Surrogate-model predictions

compound & space group & case & theory & remark & result \\
\hline
HfZrO4 & Pc & Re on Zr's site next to Sr on Zr's site, an ordered alloy & ML-predicted HSE06 hybrid DFT & shallow levels aren't counted & acceptor ionization energy (0/−) 3.14 eV \\
monoclinic HfO2 & P21/c & Y on Hf's site next to interstitial Mn & surrogate HSE06 hybrid DFT & shallow levels aren't counted & charge-state transition level (2+/+) referenced to the VBM 2.2 eV \\
monoclinic zirconia & - & Al_Zr-Si_Zr pair & surrogate HSE06 hybrid DFT & shallow levels aren't counted & charge-state transition level (+/0) referenced to the VBM 0.78 eV \\
cubic Sc2O3 & Ia-3 & Ga on Sc's site next to Sc on O's site & surrogate HSE06 hybrid DFT & shallow levels aren't counted & charge-state transition level (3+/+) referenced to the VBM 3.4 eV \\
ceria (CeO2) & - & Cd_Ce-Mg_Ce pair & ML-estimated HSE06 hybrid DFT & shallow levels aren't counted & charge-state transition level (+/0) referenced to the VBM 0.64 eV \\
InGaZnO4 (IGZO) & P2/m & W_Zn-H_i pair, ordered alloy & estimated HSE06 hybrid DFT & shallow levels aren't counted & charge-state transition level (5+/4+) referenced to the VBM 1.37 eV \\
C & Fd-3m & Ag on C's site next to Al on C's site & ML-HSE06 hybrid DFT & shallow levels aren't counted & charge-state transition level (−/2−) referenced to the VBM 3.25 eV \\
4H-silicon carbide & P63mc & Cl_C-N_Si pair & ML-estimated HSE06 hybrid DFT & shallow levels aren't counted & acceptor ionization energy (0/−) 2.99 eV \\
ZB gallium arsenide & - & Mo_Ga-Sn_Ga pair & estimated HSE06 hybrid DFT & shallow levels aren't counted & charge-state transition level (2+/+) referenced to the VBM 0.52 eV \\
silicon-I & - & C_i-Mn_i pair & ML-estimated HSE06 hybrid DFT & shallow levels aren't counted & acceptor ionization energy (0/−) 1.04 eV \\
cubic yttrium oxide & - & Mo_Y-N_O pair & ML-estimated HSE06 hybrid DFT & shallow levels aren't counted & acceptor ionization energy (0/−) 4.48 eV \\
antiferrodistortive strontium titanate & - & Ga_Sr-Mg_Ti pair & surrogate HSE06 hybrid DFT & shallow levels aren't counted & charge-state transition level (+/−) referenced to the VBM 0.8 eV \\
alpha-Al2O3 & R-3c & Al on O's site next to interstitial Be & ML-predicted HSE06 hybrid DFT & shallow levels aren't counted & charge-state transition level (5+/3+) referenced to the VBM 2.93 eV \\
zinc-blende indium phosphide & F-43m & Ga_P-Cu_i pair & surrogate HSE06 hybrid DFT & shallow levels aren't counted & acceptor ionization energy (0/−) 0.79 eV \\
cuprite cuprous oxide & - & Vac_O-Cr_i pair & ML-estimated HSE06 hybrid DFT & shallow levels aren't counted & charge-state transition level (2+/+) referenced to the VBM 0.73 eV \\
rutile GeO2 & P42/mnm & Br on O's site next to Hf on Ge's site & surrogate HSE06 hybrid DFT & shallow levels aren't counted & charge-state transition level (2+/+) referenced to the VBM 0.22 eV \\